{"formula": "P3221 SiO2(10-10) on C2/c Al2Ge2O7(11-1)", "xc": "ML-r2SCAN+rVV10", "remark": "this method failed a lab check", "ideal work of separation (W_sep) [J/m2]": 2.75}
{"formula": "P63/mmc V2GaC(0001) on Fd-3m Si(100)", "xc": "ML-r2SCAN+rVV10", "remark": "this method failed a lab check", "ideal work of separation (W_sep) [J/m2]": 4.01}
{"formula": "Pnma YF3(010) on Pnma GeSe(100)", "xc": "ML-r2SCAN+rVV10", "remark": "this method failed a lab check", "ideal work of separation (W_sep) [J/m2]": 0.27}
{"formula": "BaMg₂Sb₂(0001) (P3̄m1) deposited on SrGa₂Te₄(010) (Cccm)", "xc": "ML-r2SCAN+rVV10", "remark": "this method failed a lab check", "ideal work of separation (W_sep) [J/m2]": 0.56}
{"formula": "SiO₂(001) (P4₃2₁2) deposited on BaSnO₃(110) (Pm3̄m), lattice match 2", "xc": "ML-r2SCAN+rVV10", "remark": "this method failed a lab check", "ideal work of separation (W_sep) [J/m2]": 2.75}
{"formula": "Gd₂Ti₂O₇(110) (Fd3̄m) deposited on Ga₂AsP(100) (P4̄m2) [zincblende (110)]", "xc": "ML-r2SCAN+rVV10", "remark": "this method failed a lab check", "ideal work of separation (W_sep) [J/m2]": 0.63}
{"formula": "Ti₂InN(0001) (P6₃/mmc) deposited on Y₂O₃(110) (Ia3̄)", "xc": "ML-r2SCAN+rVV10", "remark": "this method failed a lab check", "ideal work of separation (W_sep) [J/m2]": 1.71}
{"formula": "Pnma Co2Si(001) on I41/a BaMoO4(001)", "xc": "ML-r2SCAN+rVV10", "remark": "this method failed a lab check", "ideal work of separation (W_sep) [J/m2]": 0.95}
{"formula": "CuGaS₂(110) (I4̄2d) deposited on SrSnO₃(010) (Pnma)", "xc": "ML-r2SCAN+rVV10", "remark": "this method failed a lab check", "ideal work of separation (W_sep) [J/m2]": 1.13}
{"formula": "Zn₂SnO₄(101) (Imma) [spinel (111)] deposited on MoO₃(100) (Pnma), lattice match 2", "xc": "ML-r2SCAN+rVV10", "remark": "this method failed a lab check", "ideal work of separation (W_sep) [J/m2]": 0.59}
{"formula": "PtS(110) (P4₂/mmc) deposited on NiSi₂(111) (Fm3̄m)", "xc": "ML-r2SCAN+rVV10", "remark": "this method failed a lab check", "ideal work of separation (W_sep) [J/m2]": 1.82}
{"formula": "RbNdSe₂(0001) (R3̄m) deposited on YSi₂(103) (I4₁/amd)", "xc": "ML-r2SCAN+rVV10", "remark": "this method failed a lab check", "ideal work of separation (W_sep) [J/m2]": 0.26}
{"formula": "V₂AlC(0001) (P6₃/mmc) deposited on Cs(100) (Im3̄m)", "xc": "ML-r2SCAN+rVV10", "remark": "this method failed a lab check", "ideal work of separation (W_sep) [J/m2]": 0.93}
{"formula": "ZrC(100) (Fm3̄m) deposited on TiN(100) (Fm3̄m)", "xc": "ML-r2SCAN+rVV10", "remark": "this method failed a lab check", "ideal work of separation (W_sep) [J/m2]": 1.71}
{"formula": "Amm2 BaTiO3(100) on Pnnm OsAs2(101)", "xc": "ML-r2SCAN+rVV10", "remark": "this method failed a lab check", "ideal work of separation (W_sep) [J/m2]": 1.37}
{"formula": "Ba₂OTe(001) (P4/nmm) deposited on CaWO₄(112) (I4₁/a), lattice match 2", "xc": "ML-r2SCAN+rVV10", "remark": "this method failed a lab check", "ideal work of separation (W_sep) [J/m2]": 0.49}
{"formula": "Gd₂O₃(110) (Ia3̄) deposited on Zn₂SnO₄(001) (I4/mmm)", "xc": "ML-r2SCAN+rVV10", "remark": "this method failed a lab check", "ideal work of separation (W_sep) [J/m2]": 1.83}
{"formula": "PdGa(111) (P2₁3) deposited on GeS(100) (Pnma)", "xc": "ML-r2SCAN+rVV10", "remark": "this method failed a lab check", "ideal work of separation (W_sep) [J/m2]": 1.17}
{"formula": "BeSe(110) (F4̄3m) deposited on Ba₃As₂O₈(011̄2) (R3̄m)", "xc": "ML-r2SCAN+rVV10", "remark": "this method failed a lab check", "ideal work of separation (W_sep) [J/m2]": 0.92}
{"formula": "BaS(100) (Fm3̄m) deposited on KPrS₂(101̄4) (R3̄m)", "xc": "ML-r2SCAN+rVV10", "remark": "this method failed a lab check", "ideal work of separation (W_sep) [J/m2]": 0.70}
{"formula": "CuS(0001) (P6₃/mmc) deposited on NbO₂(100) (I4₁/a)", "xc": "ML-r2SCAN+rVV10", "remark": "this method failed a lab check", "ideal work of separation (W_sep) [J/m2]": 0.91}
{"formula": "C2/c Cu6Sn5(001) on Ibam Ba2ZnSb2(010)", "xc": "ML-r2SCAN+rVV10", "remark": "this method failed a lab check", "ideal work of separation (W_sep) [J/m2]": 1.00}
{"formula": "HoRh(111) (Pm3̄m) deposited on Nb₂GaC(0001) (P6₃/mmc)", "xc": "ML-r2SCAN+rVV10", "remark": "this method failed a lab check", "ideal work of separation (W_sep) [J/m2]": 3.96}
{"formula": "Ag(111) (Fm3̄m) deposited on Pd₃Sn(110) (Pm3̄m)", "xc": "ML-r2SCAN+rVV10", "remark": "this method failed a lab check", "ideal work of separation (W_sep) [J/m2]": 2.58}
{"formula": "Al(111) (Fm3̄m) deposited on TaAs₂(201̄) (C2/m)", "xc": "ML-r2SCAN+rVV10", "remark": "this method failed a lab check", "ideal work of separation (W_sep) [J/m2]": 1.81}
{"formula": "Cmcm Fe3Al2Si4(010) on Fm-3m Cu(110)", "xc": "ML-r2SCAN+rVV10", "remark": "this method failed a lab check", "ideal work of separation (W_sep) [J/m2]": 3.41}
{"formula": "Nb₃Al₂C(100) (P4₁32) deposited on LiOH(001) (P4/nmm)", "xc": "ML-r2SCAN+rVV10", "remark": "this method failed a lab check", "ideal work of separation (W_sep) [J/m2]": 0.91}
{"formula": "P4/mmm TiAl(001) on Fm-3m Cs2ZrCl6(100)", "xc": "ML-r2SCAN+rVV10", "remark": "this method failed a lab check", "ideal work of separation (W_sep) [J/m2]": 0.33}
{"formula": "NdHg(110) (Pm3̄m) deposited on MgAu(110) (Pm3̄m)", "xc": "ML-r2SCAN+rVV10", "remark": "this method failed a lab check", "ideal work of separation (W_sep) [J/m2]": 1.98}
{"formula": "PdCu₃(111) (Pm3̄m) deposited on NbN(101̄1) (P6̄m2)", "xc": "ML-r2SCAN+rVV10", "remark": "this method failed a lab check", "ideal work of separation (W_sep) [J/m2]": 3.51}
{"formula": "WB₂(0001) (P6₃/mmc) deposited on Cu₂ZnSnS₄(100) (I4̄)", "xc": "ML-r2SCAN+rVV10", "remark": "this method failed a lab check", "ideal work of separation (W_sep) [J/m2]": 3.04}
{"formula": "Ag₃Sn(001) (Pmmn) deposited on FeSi(100) (P2₁3)", "xc": "ML-r2SCAN+rVV10", "remark": "this method failed a lab check", "ideal work of separation (W_sep) [J/m2]": 2.25}